Estimates, from a fitted model

# ML-estimated highest optical phonon frequency [meV]; ML-estimated elastic modulus [GPa]; ML-estimated volume per atom [Å^3]
Mn$_{6}$As$_{0.04}$P$_{3.96}$H$_{2}$O$_{17}$: 234 96 11.45
CsBr$_{0.04}$Cl$_{0.96}$: 13.7 23.4 35.8
Sm$_{4}$SeBr$_{10}$: 24.9 34.8 29.4
Rb4HgP2: 42.0 19.5 39.1
Ca$_{2}$BaP$_{2}$ [P$\bar{3}$m1, trigonal]: 31.9 63 30.5
AgRb2InF6 [Fm-3m]: 62.0 44.1 17.58
NaSrZn3Sb3: 24.0 35.8 26.3
Dy$_{3}$NiAlS$_{7}$: 58.2 96 20.0
Cd$_{3}$TeSe$_{6}$: 29.0 39.8 27.0
Pr$_{0.3}$Ca$_{0.7}$CoO$_{3}$: 83.2 225 10.60